Estimated by a model fitted to DFT

| Compound | Symmetry | System | Functional | Result |
|---|---|---|---|---|
| hexagonal lanthanum oxide | - | Ge–Ta complex (Ge_La–Ta_La) | ML-estimated HSE06 | association energy (energy cost of separating the pair) for neutral pair from neutral constituents 2.29 eV |
| 2H-tungsten disulfide | - | Zn–Zn complex (Zn_W–Zn_W) | surrogate HSE06 | association energy (energy cost of separating the pair) for Fermi level in the middle of the gap 0.21 eV |
| ZrSiO4 | I41/amd | Be on Si's site next to S on O's site | ML-estimated HSE06 | association energy (energy cost of separating the pair) for Fermi level in the middle of the gap 0.57 eV |
| monoclinic zirconia | - | Cl–H complex (Cl_i–H_i) | surrogate HSE06 | association energy (energy cost of separating the pair) for Cl_i^× + H_i^• → (Cl_i-H_i)^• 0.31 eV |